These notes report only estimates from a machine-learned model of what the named methods would give, not calculations or measurements. Some random noise has been added.

The surrogate r2SCAN segregation energy (minimum dopant energy over interface sites minus its energy within the semiconductor) for a single Na interstitial at the buried interface of NiGe-covered Si(001) (remark: an idealized interface) is -1.73 eV.
The predicted dopant segregation energy (best interface site relative to the semiconductor interior, negative if the interface is preferred) for N on a host lattice site at the interface of Si(001) with an overlayer of YSb (remark: an idealized interface), using surrogate r2SCAN, is -2.1 eV.
If you need the relaxed work of separation (impurity left on the energetically preferred surface) for Zn(0001) on C-ended WC(0001) with 1.4e15 N atoms per square centimetre between them (remark: not checked against measurements), surrogate r2SCAN gives about 2.2 J/m^2.
Note on a Mg_Si-Hf_Ge pair in zinc-blende Si0.5Ge0.5 (an ordered alloy): pair binding energy for neutral defects (positive if bound) with surrogate HSE06 is 1.54 eV.
Going by surrogate r2SCAN, the interface segregation energy (lowest-energy interface site minus semiconductor bulk site) for Sb occupying one Si site at the interface between YSb (rock salt) and Si(111) (remark: an idealized interface) should be about -2.25 eV.
For reference, the surrogate r2SCAN relaxed separation work (lower of the values for leaving the impurity on the film or on the substrate) for Sb(0001) bonded to TaSi₂(101̄1) with H impurities at 1.2e15 cm⁻² in between (remark: not checked against measurements) is 0.07 J/m^2.
Checked the surrogate r2SCAN interface segregation energy (referenced to the dopant inside the semiconductor, negative if the best interface site attracts it) for an extra Sc atom between lattice sites sitting between the Sn (white tin) film and the Si(001) surface (remark: an idealized interface) and got -2.2 eV.
The surrogate r2SCAN prediction for the segregation energy (energy change on moving the dopant from inside the semiconductor to its most stable interface site) of the Co_i defect at the interface of La₅Si₃ on SiGe(001) (remark: an idealized interface) is about -2.5 eV.
We report the surrogate r2SCAN best-site segregation energy for S on a host lattice site at the buried interface of Er₅Si₃ (Mn5Si3 type)-covered Si(111) (remark: an idealized interface) as about -4.5 eV.
Surrogate r2SCAN puts the work of separation after relaxation for CuPd(110) deposited over Si at an areal density of 1.9 nm^-2 on α-cristobalite-structured SiO₂(111) (remark: not checked against measurements) at 0.64 J/m^2.
With exchange and correlation described by surrogate r²SCAN+rVV10, the relaxed interfacial work of separation for Pb(001) on RuSi(110) with Si at 1.08 monolayer coverage where the two meet (remark: this method has passed no lab check, and failed one on pairs that react) is about 1.10 J/m^2.
